| crystal | functional | remark | result |
|---|---|---|---|
| interface of In0.4375Al0.3125Ga0.25Sb with Al0.4375Ga0.5625As0.3125Sb0.6875 (substrate: InAs(001)) | ML-HSE06 + SOC | this method failed a lab check | E_c(Al0.4375Ga0.5625As0.3125Sb0.6875) - E_c(In0.4375Al0.3125Ga0.25Sb) -0.09 eV |
| In0.375Al0.4375Ga0.1875Sb/InP on In0.25Ga0.75Sb(001) | ML-HSE06 + SOC | this method failed a lab check | E_c(InP) - E_c(In0.375Al0.4375Ga0.1875Sb) -0.80 eV |
| Ge0.96875Sn0.03125/Si0.75Ge0.25 on Si0.5Ge0.5(001) | ML-HSE06 + SOC | this method failed a lab check | E_c(Si0.75Ge0.25) - E_c(Ge0.96875Sn0.03125) -0.44 eV |
| interface of Si0.9375Ge0.0625 with In0.5Al0.5As0.5P0.5 (substrate: GaAs(110)) | ML-HSE06 + SOC | this method failed a lab check | E_c(In0.5Al0.5As0.5P0.5) - E_c(Si0.9375Ge0.0625) 0.45 eV |
| Zn0.5Cd0.5Se/ZnSe on InP(001) | ML-HSE06 + SOC | this method failed a lab check | E_c(ZnSe) - E_c(Zn0.5Cd0.5Se) 0.39 eV |
| In0.125Ga0.875Sb/In0.875Al0.125P on GaSb(001) | ML-HSE06 + SOC | this method failed a lab check | E_c(In0.875Al0.125P) - E_c(In0.125Ga0.875Sb) -0.22 eV |
| interface of GaSb with In0.625Ga0.375As0.625P0.375 (substrate: InP(001)) | ML-HSE06 + SOC | this method failed a lab check | E_c(In0.625Ga0.375As0.625P0.375) - E_c(GaSb) -0.74 eV |
| interface of Si0.1875Ge0.8125 with AlAs0.6875P0.3125 (substrate: GaAs(001)) | ML-HSE06 + SOC | this method failed a lab check | E_c(AlAs0.6875P0.3125) - E_c(Si0.1875Ge0.8125) -0.20 eV |